Values estimated by a neural network.

Ir(111)/Mo2N(101) (anti-anatase structure) interface by ML-r2SCAN+rVV10 (remark: this method failed a lab check) => W_sep 4.06 J m⁻²
In0.3125Al0.125Ga0.5625As0.25P0.75/Ge0.5Si0.5 interface on Al0.5Ga0.5As(001) by ML-HSE06 + spin-orbit coupling (remark: this method failed a lab check) => VBM of the first layer relative to the second layer -0.55 eV